Estimates, from a fitted model

compound | ML-estimated band gap [electron-volts]
LiBiS1.4Te0.6 | 0.49
PbLi6O5 | 3.4
Cs2Na2ZrPdBr12 | 1.6
Nb4Li2Se4O19 | 3.6
Cd0.94Bi0.06O | 2.6
Ca0.3Sr0.7I2 | 5.2
Ba4As1.98N0.02O | 1.1
BiFe3Sr6P3O18 | 2.2
NiFe2Sr3TeO10 | 2.4
CuGa0.2In0.8Se2 | 1.1
Co3.8Fe0.2ZnGd2Te8 | 0.37
Ga2Ba3P4S16 | 3.5
K0.96Cs1.04AgBiF2Br4 | 2.5
Ni0.5Cu0.5CO3 | 3.0
Ag3TaS4 | 2.6
Ta2H15N6I7 | 2.0